CaMn3Ge2 (space group P63/mmc)
functional: ML-r²SCAN
log-log slope of magnetic moment versus volume: 0.5

BaSr<sub>7</sub>Mn<sub>2</sub>Hf<sub>6</sub>O<sub>24</sub> (space group Amm2)
functional: ML-r2SCAN+U
log-log slope of magnetic moment versus volume: 0.4

CaFe<sub>2</sub>OS<sub>2</sub> (space group Pmmn)
functional: ML-r²SCAN
log-log slope of magnetic moment versus volume: 0.2

Hf2Co3Rh3 (space group Pmmm)
functional: ML-r²SCAN
log-log slope of magnetic moment versus volume: 1.1

Ta<sub>3</sub>VCo<sub>4</sub>Cu<sub>3</sub>RuPt<sub>4</sub> (space group Cmm2)
functional: ML-r²SCAN
log-log slope of magnetic moment versus volume: 2.3

Pt<sub>2</sub>MnGe (space group Fm-3m)
functional: ML-r²SCAN
log-log slope of magnetic moment versus volume: 0.4

Co<sub>2</sub>NiPt<sub>6</sub> (space group Fmmm)
functional: ML-r²SCAN
log-log slope of magnetic moment versus volume: 0.4

AuLa₂MnN (space group P4/mmm, No. 123)
functional: ML-r²SCAN
log-log slope of magnetic moment versus volume: 0.7

ZrCo<sub>5</sub>Al<sub>4</sub> (space group P4/mmm)
functional: ML-r²SCAN
log-log slope of magnetic moment versus volume: 3.7

Ta<sub>2</sub>VPb<sub>3</sub>S<sub>7</sub> (space group P2<sub>1</sub>3)
functional: ML-r²SCAN
log-log slope of magnetic moment versus volume: 0.4

CoGeSbO<sub>6</sub> (space group Pm-3m)
functional: ML-r2SCAN+U
log-log slope of magnetic moment versus volume: 0.2

La<sub>2</sub>Fe<sub>2</sub>Si<sub>2</sub>S (space group C2/m)
functional: ML-r²SCAN
log-log slope of magnetic moment versus volume: 1.2

molybdenum(VI) dichloride dioxide (space group Cc)
functional: ML-r²SCAN
log-log slope of magnetic moment versus volume: 0.1

MnSb<sub>3</sub>N<sub>6</sub> (space group P1)
functional: ML-r2SCAN+U
log-log slope of magnetic moment versus volume: 0.4

NNi<sub>3</sub>Si<sub>8</sub> (space group P4/mmm)
functional: ML-r²SCAN
log-log slope of magnetic moment versus volume: 2.5

PdNi<sub>2</sub>Al<sub>3</sub> (space group P4/mmm)
functional: ML-r²SCAN
log-log slope of magnetic moment versus volume: 3.2

KAgNi<sub>2</sub>F<sub>6</sub> (space group P4/mmm)
functional: ML-r2SCAN+U
log-log slope of magnetic moment versus volume: 0.0

K<sub>2</sub>Yb<sub>3</sub>Ni<sub>6</sub>F<sub>23</sub> (space group R32)
functional: ML-r2SCAN+U
log-log slope of magnetic moment versus volume: 0.0

TiMnIrZn (space group I-4m2)
functional: ML-r²SCAN
log-log slope of magnetic moment versus volume: 0.8

WCr<sub>4</sub>Al (space group F-43m)
functional: ML-r²SCAN
log-log slope of magnetic moment versus volume: 9.6

Mn<sub>2</sub>V<sub>2</sub>NiGeO<sub>9</sub> (space group P1)
functional: ML-r2SCAN+U
log-log slope of magnetic moment versus volume: 0.2

La<sub>6</sub>ZrTi<sub>2</sub>Cu<sub>3</sub>S<sub>18</sub> (space group P2<sub>1</sub>/c)
functional: ML-r²SCAN
log-log slope of magnetic moment versus volume: 0.7

LiFeO<sub>4</sub> (space group I4<sub>1</sub>md)
functional: ML-r²SCAN
log-log slope of magnetic moment versus volume: 0.5

Sr<sub>6</sub>FeTe<sub>2</sub> (space group P-62m)
functional: ML-r2SCAN+rVV10
log-log slope of magnetic moment versus volume: 0.3

Nd<sub>2</sub>Cu(WO<sub>4</sub>)<sub>2</sub>(TeO<sub>3</sub>)<sub>2</sub> (space group P-1)
functional: ML-r²SCAN
remark: 4f moments left out
log-log slope of magnetic moment versus volume: 0.1

CrPt<sub>2</sub>O<sub>5</sub> (space group P-4m2)
functional: ML-r2SCAN+U
log-log slope of magnetic moment versus volume: 0.7

C<sub>5</sub>H<sub>4</sub>CuO<sub>4</sub> (space group Pna2<sub>1</sub>)
functional: ML-r2SCAN+rVV10
log-log slope of magnetic moment versus volume: 0.0

C<sub>10</sub>Cl<sub>12</sub>MnBr<sub>2</sub>O<sub>8</sub>S<sub>2</sub> (space group P2<sub>1</sub>/c)
functional: ML-r2SCAN+rVV10
log-log slope of magnetic moment versus volume: 0.0

Cd<sub>2</sub>MnCoO<sub>6</sub> (space group R3)
functional: ML-r2SCAN+U
log-log slope of magnetic moment versus volume: 0.6

Na<sub>2</sub>SrVO(PO<sub>4</sub>)<sub>2</sub> (space group Pnma)
functional: ML-r2SCAN+U
log-log slope of magnetic moment versus volume: 0.1

CaIrZnP (space group P-3m1)
functional: ML-r²SCAN
log-log slope of magnetic moment versus volume: 0.8